Machine-learning estimates, not calculations

Ta2C(10-10)/Zr2Se(010) by surrogate r²SCAN+rVV10 => ideal work of separation (W_sep) 4.44 J/m^2
LaH2(111)/Na2Se(111) by surrogate r²SCAN+rVV10 (remark: this method failed a lab check: work of separation) => ideal work of separation (W_sep) 0.37 J/m^2
Cr3C2(001)/Hf(10-10) by surrogate r²SCAN+rVV10 => ideal work of separation (W_sep) 4.43 J/m^2
Pnnm CrB4(100) on Fm-3m Cu(111) by surrogate r²SCAN+rVV10 => ideal work of separation (W_sep) 3.52 J/m^2
WN(0001)/AgBr(110) by surrogate r²SCAN+rVV10 (remark: this method failed a lab check: work of separation) => ideal work of separation (W_sep) 1.65 J/m^2
Nb3Te4(10-10)/Cu2GeTe3(121) by surrogate r²SCAN+rVV10 => ideal work of separation (W_sep) 0.96 J/m^2
Fm-3m Au(100) on Fd-3m HfW2(111) by surrogate r²SCAN+rVV10 => ideal work of separation (W_sep) 4.42 J/m^2
I4/mcm Mo2B(001) on P63/mmc Ti2AlC(0001) by surrogate r²SCAN+rVV10 => ideal work of separation (W_sep) 4.96 J/m^2